# Learned estimates of DFT results (not first-principles results)

[ML-r2SCAN+rVV10 with HSE06 band edges] P63/mmc ZrNi3(10-10) on Fd-3m Ge(111) (remark: this method failed a lab check): Ec − EF at the interface = 0.6 eV
[ML-r2SCAN+rVV10 with HSE06 band edges] Gd2BiO2(001) [I4/mmm] contact on GaAs(100) [F-43m] (remark: this method failed a lab check; 4f levels left out): Ec − EF at the interface = 0.8 eV